Surrogate-model predictions

At the estimated r2SCAN+rVV10 level, trigonal La<sub>2</sub>O<sub>3</sub>(01-11) on top of triclinic HfZrO<sub>4</sub>(001) [baddeleyite (001)] shows a work of separation per unit area of 1.95 J m⁻².
According to estimated r2SCAN+rVV10, tetragonal CuAl<sub>2</sub>(101) on top of monoclinic Ga<sub>2</sub>O<sub>3</sub>(100) (remark: this method failed a lab check: work of separation) has a work of separation per unit area of 0.98 J m⁻².
According to estimated r2SCAN+rVV10, orthorhombic Ir<sub>2</sub>Si(001) on top of rhombohedral NaErS<sub>2</sub>(0001) (remark: this method failed a lab check: work of separation) has a work of separation per unit area of 0.67 J m⁻².
According to estimated r2SCAN+rVV10, cubic YZn(111) on top of cubic HoTe(100) has a work of separation per unit area of 1.58 J m⁻².
According to estimated r2SCAN+rVV10, P63/mmc Ho(10-11) on P21/m Y2S3(10-1) (remark: this method failed a lab check: work of separation) has a work of separation per unit area of 1.76 J m⁻².
At the estimated r2SCAN+rVV10 level, body-centered cubic Nb(110) on top of tetragonal ScVO<sub>4</sub>(101) (remark: this method failed a lab check: work of separation) shows a work of separation per unit area of 2.37 J m⁻².
According to estimated r2SCAN+rVV10, tetragonal TaRu(101) on top of FeB-type TiB(101) has a work of separation per unit area of 4.77 J m⁻².
At the estimated r2SCAN+rVV10 level, Nb(110) on In2O3(01−12) (corundum structure) (remark: this method failed a lab check: a work of adhesion's change between two substrates) shows an interface separation energy of 3.37 J m⁻².
According to estimated r2SCAN+rVV10, tetragonal Ta<sub>5</sub>Ge<sub>3</sub>(101) on top of tetragonal MoO<sub>2</sub>(100) has a work of separation per unit area of 2.47 J m⁻².
At the estimated r2SCAN+rVV10 level, tetragonal FePt(101) on top of orthorhombic BaCO<sub>3</sub>(001) (remark: this method failed a lab check: work of separation) shows a work of separation per unit area of 0.37 J m⁻².
According to estimated r2SCAN+rVV10, hexagonal Ti(10-11) on top of tetragonal Ca<sub>4</sub>As<sub>2</sub>O(101) (remark: this method failed a lab check: work of separation) has a work of separation per unit area of 1.76 J m⁻².
According to estimated r2SCAN+rVV10, monoclinic MoO<sub>2</sub>(010) on top of full-Heusler Co<sub>2</sub>MnGe(100) has a work of separation per unit area of 2.39 J m⁻².
At the estimated r2SCAN+rVV10 level, hexagonal InN(11-20) on top of cubic Mg<sub>3</sub>NF<sub>3</sub>(100) shows a work of separation per unit area of 1.55 J m⁻².
According to estimated r2SCAN+rVV10, P63/mmc Hf(0001) on P42/mnm SnO2(100) (remark: this method failed a lab check: work of separation) has a work of separation per unit area of 5.62 J m⁻².
According to estimated r2SCAN+rVV10, L12 ScRh<sub>3</sub>(110) on top of cubic BAs(110) (remark: this method failed a lab check: work of separation) has a work of separation per unit area of 3.6 J m⁻².
According to estimated r2SCAN+rVV10, L12 Ni<sub>3</sub>Si(100) on top of tetragonal AgYTe<sub>2</sub>(001) (remark: this method failed a lab check: work of separation) has a work of separation per unit area of 2.13 J m⁻².
According to estimated r2SCAN+rVV10, monoclinic CoGe(001) on top of tetragonal BaTiO<sub>3</sub>(100) (remark: this method failed a lab check: work of separation) has a work of separation per unit area of 1.99 J m⁻².
At the estimated r2SCAN+rVV10 level, CsCl-type VTc(100) on top of hexagonal Nb<sub>3</sub>S<sub>4</sub>(10-10) shows a work of separation per unit area of 2.75 J m⁻².
At the estimated r2SCAN+rVV10 level, cubic MgPd(100) on top of orthorhombic K<sub>2</sub>S<sub>3</sub>(010) (remark: this method failed a lab check: work of separation) shows a work of separation per unit area of 1.55 J m⁻².
According to estimated r2SCAN+rVV10, orthorhombic ScGe(010) on top of tetragonal TaRu(110) has a work of separation per unit area of 3 J m⁻².
At the estimated r2SCAN+rVV10 level, orthorhombic Nb<sub>5</sub>B<sub>6</sub>(010) on top of hexagonal BaAgP(10-10) (remark: this method failed a lab check: work of separation) shows a work of separation per unit area of 1.67 J m⁻².
At the estimated r2SCAN+rVV10 level, skutterudite CoSb<sub>3</sub>(110) on top of half-Heusler YNiSb(110) shows a work of separation per unit area of 2.12 J m⁻².
According to estimated r2SCAN+rVV10, hexagonal WN(10-10) on top of full-Heusler Co<sub>2</sub>FeAl(110) has a work of separation per unit area of 2.78 J m⁻².
At the estimated r2SCAN+rVV10 level, fcc Cu(111) on top of Cu3Au-type VIr<sub>3</sub>(111) shows a work of separation per unit area of 4.04 J m⁻².
According to estimated r2SCAN+rVV10, a tetragonal Nb5Se4(100)/cubic Rb2PtCl6(110) stack (remark: this method failed a lab check: work of separation) has a work of separation per unit area of 0.63 J m⁻².
According to estimated r2SCAN+rVV10, rhombohedral BaTiO<sub>3</sub>(11-20) on top of monoclinic ZrO<sub>2</sub>(110) has a work of separation per unit area of 1.42 J m⁻².
At the estimated r2SCAN+rVV10 level, cubic HoTl(100) on top of tetragonal Y<sub>2</sub>BiO<sub>2</sub>(101) shows a work of separation per unit area of 2.26 J m⁻².
At the estimated r2SCAN+rVV10 level, cubic BaF<sub>2</sub>(111) on top of rhombohedral Al<sub>4</sub>C<sub>3</sub>(0001) shows a work of separation per unit area of 0.64 J m⁻².
At the estimated r2SCAN+rVV10 level, P63/mmc Ti2AlC(0001) on I4/mcm Zr2Ni(101) shows a work of separation per unit area of 3.67 J m⁻².
At the estimated r2SCAN+rVV10 level, cubic Laves phase LuIr<sub>2</sub>(100) on top of pyrochlore Bi<sub>2</sub>Ru<sub>2</sub>O<sub>7</sub>(100) shows a work of separation per unit area of 4.5 J m⁻².
According to estimated r2SCAN+rVV10, tetragonal Ta<sub>2</sub>Ni(110) on top of CaCu5-type YCo<sub>5</sub>(11-21) has a work of separation per unit area of 4.71 J m⁻².
At the estimated r2SCAN+rVV10 level, 413 MAX phase AlTi<sub>4</sub>N<sub>3</sub>(0001) on top of orthorhombic GdAlO<sub>3</sub>(110) (remark: this method failed a lab check: work of separation) shows a work of separation per unit area of 2.38 J m⁻².